Au(100) (Fm-3m) on Y2SiO5(20-1) (C2/c), coincidence cell 2 by ML-r²SCAN+rVV10 with HSE06 band edges (remark: this method failed a lab check) => Schottky barrier Φn 3.5 eV
TaS2(0001) (P6_3/mmc) on HfO2(111) (P2_1/c) by ML-r²SCAN+rVV10 with HSE06 band edges (remark: this method failed a lab check) => Schottky barrier Φn 3.9 eV
PtAl(110) (P2_13) on CaZn2As2(0001) (P-3m1) by ML-r²SCAN+rVV10 with HSE06 band edges (remark: this method failed a lab check) => Schottky barrier Φn 0.9 eV
Fm-3m Ir(100) on Fm-3m ZnO(100) by ML-r²SCAN+rVV10 with HSE06 band edges (remark: this method failed a lab check) => Schottky barrier Φn 0.4 eV
Pt(110) (Fm-3m) on Na2Se(110) (Fm-3m) by ML-r²SCAN+rVV10 with HSE06 band edges (remark: this method failed a lab check) => Schottky barrier Φn 0.8 eV
Im-3m Fe(111) on P21/c Ag2SiS3(001) by ML-r²SCAN+rVV10 with HSE06 band edges (remark: this method failed a lab check) => Schottky barrier Φn 0.9 eV
VH2(111) (Fm-3m) on La2O3(110) (Ia-3) by ML-r²SCAN+rVV10 with HSE06 band edges (remark: this method failed a lab check) => Schottky barrier Φn 2.0 eV
Ni3C(10-14) (R-3c) on MgS(110) (F-43m) by ML-r²SCAN+rVV10 with HSE06 band edges (remark: this method failed a lab check) => Schottky barrier Φn 1.7 eV
Au(100) (Fm-3m) on AlN(0001) (P6_3/mmc) by ML-r²SCAN+rVV10 with HSE06 band edges (remark: this method failed a lab check) => Schottky barrier Φn 3.5 eV
In(101) (I4/mmm) on Ba2OTe(001) (P4/nmm) by ML-r²SCAN+rVV10 with HSE06 band edges (remark: this method failed a lab check) => Schottky barrier Φn 0.7 eV
Pd2Si(0001) (P-62m) on NaMgAs(001) (P4/nmm) by ML-r²SCAN+rVV10 with HSE06 band edges (remark: this method failed a lab check) => Schottky barrier Φn 0.7 eV
P63/mcm Hf5Si3(10-10) on P-3m1 SnSe2(0001) by ML-r²SCAN+rVV10 with HSE06 band edges (remark: this method failed a lab check) => Schottky barrier Φn 0.3 eV
Pm-3m HoRh(100) on R-3m Ba3P2O8(0001) by ML-r²SCAN+rVV10 with HSE06 band edges (remark: this method failed a lab check; 4f levels left out) => Schottky barrier Φn 2.8 eV
P6/mmm YB2(10-10) on Fdd2 Sr3P4(010) by ML-r²SCAN+rVV10 with HSE06 band edges (remark: this method failed a lab check) => Schottky barrier Φn 0.7 eV
TiTe2(0001) (P-3m1) on YVO4(100) (I4_1/amd) by ML-r²SCAN+rVV10 with HSE06 band edges (remark: this method failed a lab check) => Schottky barrier Φn 0.9 eV
K(110) (Im-3m) on FeSe2(010) (Pnnm) by ML-r²SCAN+rVV10 with HSE06 band edges (remark: this method failed a lab check) => Schottky barrier Φn 1.3 eV
FePd(101) (P4/mmm) on SnO2(110) (P4_2/mnm), coincidence cell 2 by ML-r²SCAN+rVV10 with HSE06 band edges (remark: this method failed a lab check) => Schottky barrier Φn -0.1 eV
TaNi2(110) (I4/mmm) on TlInTe2(110) (I4/mcm) by ML-r²SCAN+rVV10 with HSE06 band edges (remark: this method failed a lab check) => Schottky barrier Φn 0.0 eV
R-3m MoB2(10-14) on P42/nmc ZrO2(101), fit 2 by ML-r²SCAN+rVV10 with HSE06 band edges (remark: this method failed a lab check) => Schottky barrier Φn 1.8 eV
Ag(111) (Fm-3m) on MgAs4(103) (P4_12_12) by ML-r²SCAN+rVV10 with HSE06 band edges (remark: this method failed a lab check) => Schottky barrier Φn 0.7 eV
Nb4AlC3(0001) (P6_3/mmc) on KNdTe2(10-14) (R-3m) by ML-r²SCAN+rVV10 with HSE06 band edges (remark: this method failed a lab check; 4f levels left out) => Schottky barrier Φn 0.2 eV
Sc5Si3(0001) (P6_3/mcm) on La2O3(0001) (P-3m1) by ML-r²SCAN+rVV10 with HSE06 band edges (remark: this method failed a lab check) => Schottky barrier Φn 1.3 eV
P4/mmm TiAl(110) on I4/mcm SrS2(112) by ML-r²SCAN+rVV10 with HSE06 band edges (remark: this method failed a lab check) => Schottky barrier Φn 1.1 eV
NbN(10-10) (P-6m2) on Si(111) (Fd-3m), coincidence cell 2 by ML-r²SCAN+rVV10 with HSE06 band edges (remark: this method failed a lab check) => Schottky barrier Φn 0.4 eV
Pm-3m PdCu3(110) on Pm-3m KMgH3(110) by ML-r²SCAN+rVV10 with HSE06 band edges (remark: this method failed a lab check) => Schottky barrier Φn 1.0 eV
PaIr3(110) (Pm-3m) on Ag3PS4(110) (Pmn2_1) by ML-r²SCAN+rVV10 with HSE06 band edges (remark: this method failed a lab check) => Schottky barrier Φn 1.3 eV
P63/mmc TaS2(0001) on Pmc21 AlInN2(010) [wurtzite (10-10)], fit 2 by ML-r²SCAN+rVV10 with HSE06 band edges (remark: this method failed a lab check) => Schottky barrier Φn 1.5 eV
LaPt2(110) (Fd-3m) on BaBr2(001) (Pnma) by ML-r²SCAN+rVV10 with HSE06 band edges (remark: this method failed a lab check) => Schottky barrier Φn 1.5 eV
Ti2GaN(0001) (P6_3/mmc) on Na2Te(110) (Fm-3m), coincidence cell 3 by ML-r²SCAN+rVV10 with HSE06 band edges (remark: this method failed a lab check) => Schottky barrier Φn 0.0 eV
V3B4(001) (Immm) on CaZn2As2(0001) (P-3m1) by ML-r²SCAN+rVV10 with HSE06 band edges (remark: this method failed a lab check) => Schottky barrier Φn 0.5 eV
Tc(10-11) (P6_3/mmc) on CsNbO3(100) (Pm-3m) by ML-r²SCAN+rVV10 with HSE06 band edges (remark: this method failed a lab check) => Schottky barrier Φn -0.1 eV
Pt(100) (Fm-3m) on BaBr2(100) (Pnma), coincidence cell 2 by ML-r²SCAN+rVV10 with HSE06 band edges (remark: this method failed a lab check) => Schottky barrier Φn 2.7 eV